Machine-learning estimates, not calculations

estimated HSE06 run on zinc-blende InP (F-43m), C on In's site next to interstitial Fe (remark: shallow levels aren't counted) finished: trap level Et − Ev (+3/+2) = 0.18 eV
surrogate HSE06 run on wurtzite ZnO (P63mc), Sn on Zn's site next to Zn on O's site (remark: shallow levels aren't counted) finished: trap level Et − Ev (+4/+2) = 0.87 eV
estimated HSE06 run on monoclinic ZrO₂, pair made of carbon incorporated on the zirconium sublattice and tungsten incorporated on the zirconium sublattice finished: pairing energy ((C(Zr)–W(Zr))[+1] formed from C(Zr)[0] + W(Zr)[+1], > 0 is attractive) = 0.7 eV
estimated HSE06 run on wurtzite GaN (P6₃mc, hexagonal), pair made of fluorine incorporated on the nitrogen sublattice and yttrium incorporated on the gallium sublattice (remark: shallow levels aren't counted) finished: trap level Et − Ev (+2/0) = 2.54 eV